ZrTa<sub>2</sub>Nb<sub>6</sub> (space group C2/m) by ML-r2SCAN => ρ<sub>0λ</sub> along the best axis 5.50 ×10⁻¹⁶ Ω m²
In6Ga5Bi (space group Cmmm) by ML-r2SCAN => R at λ = 633 nm 86.7 %
LaPd<sub>5</sub>Sb<sub>2</sub> (space group Immm) by ML-r2SCAN => R at λ = 550 nm 47.9 %
ZnBiO<sub>3</sub> (space group P2<sub>1</sub>/c) by ML-r2SCAN => vibrational Helmholtz free energy at 600 K -91 meV/atom
Sc5SnTe4 (space group I4/m) by ML-r²SCAN+rVV10 => spectral position of the reflectivity minimum 545 nm
Ca<sub>6</sub>NiRh<sub>5</sub> (space group P2/m) by ML-r2SCAN => R at λ = 650 nm 63.5 %
Ta<sub>3</sub>RuMn<sub>8</sub> (space group P3m1) by ML-r2SCAN => lowest plasma frequency ω<sub>p</sub> 1.05 eV
MnScCsTe<sub>3</sub> (space group Cmcm) by ML-r²SCAN+rVV10 => dE_g/dP -69 meV/GPa
Se3Si7 (space group Im-3m) by ML-r2SCAN => spacing of the two lowest CBs 0.07 eV
Ti<sub>13</sub>Nb<sub>2</sub>Ir<sub>6</sub>PtW<sub>2</sub> (space group I4/mmm) by ML-r2SCAN => unscreened Drude plasma frequency ħω_p 3.32 eV
Bi<sub>2</sub>Se<sub>2</sub>O (space group Immm) by ML-r²SCAN+rVV10 => predicted dE_g/d ln V 2.54 eV
Rh3Zn2Y2 (space group C2/m) by ML-r2SCAN => absorption cross section per unit volume of a small sphere in water from 400 to 700 nm 16.6 μm²/μm³